YVIn6 in P4/mmm; ML-r2SCAN; shear modulus: 31 GPa
CdGa/a-HfSiO₄ interface; ML-r2SCAN (remark: a learned potential made the glass); unrelaxed work of separation: 0.4 J/m²
NiTa3S6 in P6322, neutral Ta vacancy, Ta-rich; ML-r2SCAN; formation energy: 4.7 eV
film of La₂Ni₃ on AlP(001); ML-r2SCAN; interface energy: -1.1 J/m²
Al₄Pt₃CoY₂ in #115; ML-r2SCAN, quasi-harmonic to first order; mean linear thermal expansion at 300 K by r2SCAN: 9 10⁻⁶/K
Hf3Ti in Cmcm; ML-PBEsol; formation energy: 0.0 eV per atom
CuInTlBS₄ in #4; ML-r2SCAN and r2SCAN+rVV10; electronic permittivity: 7.0
In₄PdZr₅ in #123; ML-r2SCAN; shear modulus: 49 GPa
amorphous Si34Bi27Ti20Zr19 oxide; ML-r2SCAN+rVV10 (remark: a learned potential made the glass); density: 5.1 g/cm³
Mn₄LaYb₃O₁₂ in #6; ML-HSE06; predicted band gap: 0.2 eV
Cd₂Tl₃Mn₄K₃F₁₈ in #9; ML-r2SCAN+U; hole mass: 19 m_e
stack of two LaI₂ monolayers; ML-r2SCAN+rVV10 (remark: this method failed a lab check); work of separation: 0.21 J/m²